Surrogate-model predictions

formula	theory	remark	ideal work of separation [J m-2]
Pd$_2$Si (0001) with a Zn (0001) overlayer	ML-predicted r²SCAN+rVV10	this method has passed no lab check, and failed one on pairs that react	2.09
I4/mmm ZrH2(101) on Fm-3m Co(110)	ML-predicted r²SCAN+rVV10	-	3.13
cubic FeNi$_3$ (111)/hexagonal CuS (0001) interface	ML-predicted r²SCAN+rVV10	-	2.51
cubic ZrB$_{12}$ (111)/tetragonal Zr$_2$Ni (110) interface	ML-predicted r²SCAN+rVV10	-	6.83
bcc Na (100)/rhombohedral MoB$_2$ (01-12) interface	ML-predicted r²SCAN+rVV10	-	1.57
loellingite FeAs$_2$ (010)/stannite Ag$_2$ZnSnS$_4$ (001) interface	ML-predicted r²SCAN+rVV10	-	0.55
trigonal CaCd$_2$P$_2$ (0001)/monoclinic Sc$_2$Si$_2$O$_7$ (110) interface	ML-predicted r²SCAN+rVV10	-	0.6
VN (001) with a CuZn (110) overlayer	ML-predicted r²SCAN+rVV10	this method has passed no lab check, and failed one on pairs that react	1.55
cubic ZrB$_{12}$ (110)/rhombohedral ZnTiO$_3$ (10-14) interface	ML-predicted r²SCAN+rVV10	this method failed a lab check: work of separation	2.28
cubic YIr$_2$ (111)/orthorhombic Sr$_2$Si (100) interface	ML-predicted r²SCAN+rVV10	this method failed a lab check: work of separation	2.94
cubic CoSi (100)/cubic LaPd$_3$ (110) interface	ML-predicted r²SCAN+rVV10	-	3.18
rutile-type GeO$_2$ (101) with a Pt (001) overlayer	ML-predicted r²SCAN+rVV10	this method failed a lab check: a work of adhesion's change between two substrates	1.68
Pm-3m SrHg(100) on P4/nmm LaOF(001)	ML-predicted r²SCAN+rVV10	this method failed a lab check: work of separation	1.06
Pnma MoO3(100) on I-42d CuAlSe2(110)	ML-predicted r²SCAN+rVV10	-	0.66
Bi(0001) on Al2O3(01−12) (corundum structure)	ML-predicted r²SCAN+rVV10	this method failed a lab check: a work of adhesion's change between two substrates	0.36
fcc Pd (100)/PbFCl-type BaHCl (101) interface	ML-predicted r²SCAN+rVV10	this method failed a lab check: work of separation	1.41
TiSi$_2$ (001) [Cmcm]/orthorhombic Pd$_3$Te$_2$ (010) interface	ML-predicted r²SCAN+rVV10	-	2.43
cubic InSb (111)A/trigonal GaPO$_4$ (0001) interface	ML-predicted r²SCAN+rVV10	-	1.48
trigonal Ni$_2$In$_3$ (0001)/cubic Cs$_2$PbCl$_6$ (111) interface	ML-predicted r²SCAN+rVV10	this method failed a lab check: work of separation	1.2
kesterite Cu$_2$ZnSnS$_4$ (100)/tetragonal ZrO$_2$ (100) interface	ML-predicted r²SCAN+rVV10	-	0.46
hexagonal YGa$_2$ (10-11)/hcp Os (0001) interface	ML-predicted r²SCAN+rVV10	-	3.52
cubic SrSe (100)/orthorhombic ThSe$_2$ (100) interface	ML-predicted r²SCAN+rVV10	-	0.3
bcc Ta (111)/anti-ThCr2Si2-type La$_2$BiO$_2$ (103) interface	ML-predicted r²SCAN+rVV10	-	2.14
Im-3m Li(110) on P63/mmc Pt2B(0001)	ML-predicted r²SCAN+rVV10	-	2.85